Learned estimates of DFT results

compound; symmetry; functional; reflectance at a wavelength of 633 nm [%]
Sc3GeS2; C2/m; ML-DFT (r2SCAN); 37.6